| compound | symmetry | case | theory | surface energy [J/m²] |
|---|---|---|---|---|
| Li<sub>4</sub>P<sub>4</sub>O<sub>12</sub>·4H<sub>2</sub>O | P-1 | (001) facet | ML-r²SCAN+rVV10 | 0.33 |